Estimated by a model fitted to DFT

I4/mcm Zr2Ni(110)/P63/mmc Tc(10-10) was studied in ML-estimated r2SCAN+rVV10, where its work of separation equals 4.94 J/m².
Within ML-estimated r2SCAN+rVV10, Pm-3m FeRh(111)/Fd-3m YNi2(100) is found to have a work of separation of 3.84 J/m².
I-42m V3S(110)/P63/mmc Ru(10-10) was studied in ML-estimated r2SCAN+rVV10, where its work of separation equals 4.87 J/m².
Pb(111) on RhSi(001) (FeSi structure) was studied in ML-estimated r2SCAN+rVV10 (remark: this method has passed no lab check, and failed one on pairs that react), where its work of separation equals 1.45 J/m².